Estimates, from a fitted model

Columns: ML-estimated lattice thermal conductivity κ_L [W/mK]; ML-estimated atomic volume [Å³ per atom]; ML-estimated Vickers hardness H_V [GPa]; ML-estimated melting point [K]; ML-estimated enthalpy of formation ΔH_f [eV/atom]
Ag3Gd (space group Pm-3m, #221): 1.91, 20.5, 1.66, 1200, -0.18
C0.95N0.05: 115, 9.03, 37.0, 1800, 0.05
EuSb6Pd: 1.12, 26.8, 2.56, 990, -0.48
ZrI0.9Mn0.1Sb: 1.95, 30.3, 2.52, 1400, -0.86
SnAlLa3Te7: 0.69, 32.4, 2.48, 1400, -1.30
AlEu3P3 (space group Cmce, #64): 2.08, 25.5, 4.02, 1700, -1.34
SiAsRh: 14.6, 15.49, 8.9, 1500, -0.55
CoOsSb6: 3.28, 23.5, 5.2, 1100, -0.16